Ba2Hg3Sn5 (Ibam) / ML-DFT-r2SCAN / DOS at the Fermi level: 0.318 per eV per atom
NbV2Te3 (No. 123) / ML-DFT-r2SCAN / lowest of the three principal unscreened plasma energies: 0.77 eV